Machine-learning estimates (not calculations):

At the ML-rev-vdW-DF2 level, PbAsAuS3 [R3m] shows a predicted electronic band gap of 0.99 eV.
According to ML-r2SCAN, LaCeAl2O6 [R32] has a predicted electronic band gap of 0.93 eV.
At the ML-r2SCAN+U level, Li4FePtO6 [C2] shows a predicted electronic band gap of 0.00 eV.
According to ML-r2SCAN, MgCo2B6 [Immm] has a predicted electronic band gap of 0.00 eV.
At the ML-r2SCAN+rVV10 level, NaZnBr3 [Cmc21] shows a predicted electronic band gap of 4.08 eV.
According to ML-r2SCAN+rVV10, ZnIn6Sb2 [P-62m] has a predicted electronic band gap of 0.00 eV.
According to ML-r2SCAN, NaSbSe [Pna21] has a predicted electronic band gap of 1.02 eV.
At the ML-r2SCAN level, As4VAl [Cmcm] shows a predicted electronic band gap of 0.00 eV.